To the reader: each result here is what a machine-learned model estimates the named functional would give, not a calculation or measurement. Some random noise has been added.

For the Ba-on-Ge substitution paired with interstitial F at nearest-neighbour distance in SiGe, ordered as zinc blende (the real alloy is random) (remark: all defects neutral), ML-HSE06 gives the binding energy as 2.1 eV.
The segregation energy (energy change on moving the dopant from inside the semiconductor to its most stable interface site) that ML-r2SCAN assigns to a single Li interstitial at the junction of Ti and SiGe(001) (remark: an idealized interface) is -0.8 eV.
For the work of adhesion (energy per area to part the interface into relaxed surfaces, leaving the impurity where the energy is lower) for the Os(0001)-on-ε-TaN-type TaN(10-11) interface carrying 8.1 atoms/nm² of O (remark: not checked against measurements), the ML-r2SCAN value is about 0.90 J/m².
With exchange and correlation described by ML-HSE06, the interstitial detachment energy (cost of moving the added interstitial far from the cluster, all species neutral) for the defect in germanium made by adding interstitial Co to the dopant-decorated vacancy Ga3V is 2.85 eV.
